Surrogate-model predictions

surrogate r2SCAN+rVV10 gives P42/mnm Bi2MgO6(110) on R-3m SrCN2(01-12) a work of separation of 1.3 J/m².